Crystal & Space group & System & Method & LTC along the c-axis [W/(m·K)] \\
\hline
tetragonal Sn$_{4}$O$_{5}$As$_{2}$ & I4cm, no. 108 & evaluated at temperature T = 300 K & ML-DFT (r2SCAN) & 1.96 \\
Ba2CdMgAl2F14 & C2/c & at 300 K & ML-DFT (r2SCAN) & 1.45 \\
tetragonal InGeSbO$_{6}$ & P4$_{2}$nm, no. 102 & evaluated at temperature T = 300 K & ML-DFT (r2SCAN) & 20.4 \\
C26H28O4 & P-1 & at 300 K & ML-DFT (r2SCAN) & 2.03 \\